A fitted model's guesses for real and hypothetical materials (not calculations).

With ML-GGA-PBEsol, we obtain for tetragonal intermetallic LiAu2Al (space group P4mm) a shear modulus of 33.0 GPa.
Calculations on orthorhombic calcium gallate (CaGa2O4) (space group Cmcm) with ML-r²SCAN yield an estimated band-gap energy of 3.43 eV.
Calculations on YCoC2 (space group Amm2) with ML-r²SCAN, quasi-harmonic to first order yield a direction-averaged linear expansion coefficient αL(300 K) computed with the r2SCAN functional of 7.3 10⁻⁶/K.
With ML-r²SCAN+rVV10, we obtain for orthorhombic intermetallic Ca2CuGa (space group Pmc21) an estimated band-gap energy of 0.00 eV.